Within ML-HSE06, cubic KRb2CoF6 (space group Fm-3m, #225) is found to have an estimated band-gap energy of 4.84 eV.
Antisite Cl on the O sublattice (Cl_O) in orthorhombic Y3O4Cl (space group Cmcm, #63) was studied in ML-r2SCAN with HSE06 band edges (remark: further charges may be stable), where its (0/−) defect level above the top of the valence band equals 5.50 eV.